Surrogate-model predictions

Formula	Symmetry	Case	Theory	Migration barrier [eV]
TiO2	I41/amd	Ru migration by the interstitial mechanism, anatase, charge +3	ML-DFT (r2SCAN)	1.39
TiN	Fm-3m	Nb migration by the vacancy mechanism, rock-salt, on N's site, paired with a vacancy of N	surrogate DFT (r2SCAN)	3.74
zircon-type O$_{4}$SiZr	I4$_{1}$/amd	$\mathrm{Br_{i}}$ migration, q = +1	surrogate DFT (r2SCAN)	0.28
tetragonal O$_{2}$Zr	P4$_{2}$/nmc	$\mathrm{Te_{i}}$ migration, q = 0	ML-estimated hybrid DFT (HSE06)	1.03